Estimates for ideal, clean interfaces

crystal & method & remark & work of separation [J m-2] \\
\hline
L12 VIr3(100)/monoclinic AlNbO4(20-1) interface & surrogate r²SCAN+rVV10 & this method failed a lab check: work of separation & 1.33 \\
tetragonal Ta5Si3(110)/cubic LaH2(111) interface & surrogate r²SCAN+rVV10 & - & 2.36 \\
hexagonal ZrB2(10-11)/tetragonal CoGa3(001) interface & surrogate r²SCAN+rVV10 & - & 3.2 \\
hexagonal FeSn(20-21)/rhombohedral SrCN2(01-12) interface & surrogate r²SCAN+rVV10 & this method failed a lab check: work of separation & 0.47 \\
α-Ti3SiC2(0001)/rock-salt NdN(100) interface & surrogate r²SCAN+rVV10 & this method failed a lab check: work of separation & 2.52 \\
Fm-3m DyH2(111) on P63/mmc GaS(0001) & surrogate r²SCAN+rVV10 & this method failed a lab check: work of separation & 0.86 \\
Rh(001) on a Mo-terminated SrMoO3(001) substrate & surrogate r²SCAN+rVV10 & this method has passed no lab check, and failed one on pairs that react & 3.01 \\
P21/c MoO2(100) on Pm-3m NbRh3(111) & surrogate r²SCAN+rVV10 & - & 2.64 \\
hexagonal WB2(10-12)/orthorhombic PtGe(001) interface & surrogate r²SCAN+rVV10 & - & 2.58 \\
hexagonal Hf2S(10-10)/trigonal TiTe2(0001) interface & surrogate r²SCAN+rVV10 & - & 0.62 \\
hexagonal Ti(10-10)/hexagonal La(0001) interface & surrogate r²SCAN+rVV10 & - & 2.75 \\
Fm-3m HfC(100) on Pnma BaBr2(100) & surrogate r²SCAN+rVV10 & this method failed a lab check: work of separation & 0.42 \\
Fm-3m NbN(100) on Fm-3m HoN(100) & surrogate r²SCAN+rVV10 & this method failed a lab check: work of separation & 1.5 \\
Ga(010) on LiGaO2(100) (β-NaFeO2 structure) & surrogate r²SCAN+rVV10 & this method failed a lab check: a work of adhesion's change between two substrates & 1.66 \\
fcc Ag(110)/orthorhombic Zr2Se(110) interface & surrogate r²SCAN+rVV10 & - & 2.22 \\
B2 TiRe(110)/tetragonal NbP(101) interface & surrogate r²SCAN+rVV10 & - & 4.88 \\
cubic LaRu2(100)/cubic CsAu(110) interface & surrogate r²SCAN+rVV10 & this method failed a lab check: work of separation & 1.26 \\
hexagonal WC(10-10)/WC-type ZrTe(10-11) interface & surrogate r²SCAN+rVV10 & - & 3.38 \\
orthorhombic Y3Ge4(001)/hexagonal NbSe2(0001) interface & surrogate r²SCAN+rVV10 & - & 1.46 \\
CrB-type TaB(001)/rhombohedral Y6WO12(10-11) interface & surrogate r²SCAN+rVV10 & this method failed a lab check: work of separation & 2.69 \\
hexagonal LiPd(10-11)/hexagonal Hf(10-10) interface & surrogate r²SCAN+rVV10 & - & 3.16 \\
Al(001) on a quartz-structured GeO2(0001) substrate & surrogate r²SCAN+rVV10 & this method failed a lab check: a work of adhesion's change between two substrates & 0.27 \\
R-3m PtCoO2(11-20) on I-42m Zr3GeO8(103) & surrogate r²SCAN+rVV10 & this method failed a lab check: work of separation & 2.05 \\
rhombohedral LiPb(11-20)/bcc Li(110) interface & surrogate r²SCAN+rVV10 & - & 1.3 \\